Neural-network predictions for materials that may not exist.

TaNbGe2B2 (Pm), neutral Nb monovacancy, at the Nb-rich extreme
functional: ML-r2SCAN
ΔE_f: 3.36 eV

Nd3Ni6Ga2 (Im-3m), neutral Ni monovacancy, at the Ni-rich extreme
functional: ML-r2SCAN
ΔE_f: 1.16 eV

CaAlBO4 (Pnma), neutral O monovacancy, at the O-rich extreme
functional: ML-r2SCAN+U
ΔE_f: 6.81 eV

SrRhPb (C2/m), neutral Sr vacancy, Sr-rich
functional: ML-r2SCAN
ΔE_f: 2.78 eV

FeSn2GeS4 (P1), neutral S vacancy, S-rich
functional: ML-r2SCAN
ΔE_f: 2.32 eV

LaZnAl11O19 (P63mc), neutral La monovacancy, at the La-rich extreme
functional: ML-r2SCAN
ΔE_f: 13.96 eV

Ra3CaTi4O12 (I4mm), neutral O monovacancy, at the O-rich extreme
functional: ML-r2SCAN
ΔE_f: 5.29 eV

Zr2RhBa (Fm-3m), neutral Ba monovacancy, at the Ba-rich extreme
functional: ML-r2SCAN
ΔE_f: 0.41 eV